Predictions of a model fitted to DFT for materials that may not exist (not first-principles results):

[ML-DFT-r2SCAN] Ni20Fe14Ga15In3 (Immm): permittivity at 633 nm (ε2) = 18.3
[ML-DFT-r2SCAN] Ga3CaIn3 (P63/mmc): permittivity at 633 nm (ε2) = 25.8
[ML-DFT-r2SCAN] BaAg13 (Fm-3c): permittivity at 633 nm (ε2) = 5.7
[ML-DFT-r2SCAN] Co7U2P4 (Pmn21): permittivity at 633 nm (ε2) = 26.5
[ML-DFT-r2SCAN] Ni3Mg2Sc (P6/mmm): permittivity at 633 nm (ε2) = 13.3
[ML-DFT-r2SCAN] Ga4In3ScY4 (P-62m): permittivity at 633 nm (ε2) = 21.1
[ML-DFT-r2SCAN] Al5Li6Ba3Si4 (P3): permittivity at 633 nm (ε2) = 16.4
[ML-DFT-r2SCAN] In8Co13Si2C (Imm2): permittivity at 633 nm (ε2) = 19.3
[ML-DFT-r2SCAN] Pt4BiGa2MnLa2 (P-4m2): permittivity at 633 nm (ε2) = 16.3
[ML-DFT-r2SCAN] In2V3GeSe6 (P-6): permittivity at 633 nm (ε2) = 13.5
[ML-r2SCAN+rVV10] Ge3Se2S (Immm): permittivity at 633 nm (ε2) = 48.4
[ML-DFT-r2SCAN] Hf4ScGa6Ru7 (Im-3m): permittivity at 633 nm (ε2) = 19.2
[ML-DFT-r2SCAN] BaCuGe (P63mc): permittivity at 633 nm (ε2) = 10.8
[ML-DFT-r2SCAN] MoCoZn3V2Ti3 (P63mc): permittivity at 633 nm (ε2) = 28.3
[ML-DFT-r2SCAN] AgPtThAs (Cm): permittivity at 633 nm (ε2) = 15.5
[ML-DFT-r2SCAN] Rh3MnIn2 (P4/mmm): permittivity at 633 nm (ε2) = 18.3
[ML-DFT-r2SCAN] ScAu2Mg2Ga2 (R-3m): permittivity at 633 nm (ε2) = 12.2
[ML-r2SCAN+rVV10] AlCa (R-3m): permittivity at 633 nm (ε2) = 14.3
[ML-DFT-r2SCAN] Ga2Zn4Ca5Ba (P4/mmm): permittivity at 633 nm (ε2) = 11.4
[ML-DFT-r2SCAN] InPt4Zr5 (P4/mmm): permittivity at 633 nm (ε2) = 15.2
[ML-DFT-r2SCAN] CaYIr2Sc (Imm2): permittivity at 633 nm (ε2) = 16.4
[ML-DFT-r2SCAN] Ag2GaMg8 (C2/m): permittivity at 633 nm (ε2) = 22.2
[ML-DFT-r2SCAN] ZrAgSe4 (C2/m): permittivity at 633 nm (ε2) = 9.6
[ML-DFT-r2SCAN] Sc5Co4Mn (P4/mmm): permittivity at 633 nm (ε2) = 14.7